crystal, symmetry, case, theory, adsorption energy of atomic sulfur at the GGA-RPBE level [eV]
Ni2TaIn, "Fm-3m, cubic", (111) surface, ML-RPBE, -2.08